Estimated by a model fitted to DFT

1. film of Cu (001) on CdF2 (111): ML-r2SCAN+rVV10 (remark: this method failed a lab check: a work of adhesion's change between two substrates) ideal work of separation 0.85 J/m²
2. P63/mmc Hf2S(0001) on Pm-3m RuAl(110): ML-r2SCAN+rVV10 ideal work of separation 4.75 J/m²
3. tetragonal YSi2 (001)/Sn (100) stack: ML-r2SCAN+rVV10 ideal work of separation 1.13 J/m²
4. Pm-3m TmMg(100) on Fm-3m K2S(111): ML-r2SCAN+rVV10 (remark: this method failed a lab check: work of separation) ideal work of separation 0.47 J/m²
5. film of La (111) on CaZrO3 (001): ML-r2SCAN+rVV10 (remark: this method failed a lab check: a work of adhesion's change between two substrates) ideal work of separation 1.39 J/m²
6. LuMg (100)/InP (100) stack: ML-r2SCAN+rVV10 (remark: this method failed a lab check: work of separation) ideal work of separation 3.38 J/m²
7. film of Be (0001) on CaWO4 (001): ML-r2SCAN+rVV10 (remark: this method failed a lab check: a work of adhesion's change between two substrates) ideal work of separation 0.46 J/m²
8. P63/mmc Tl(10-11) on Pnma NiSi(011): ML-r2SCAN+rVV10 ideal work of separation 1.43 J/m²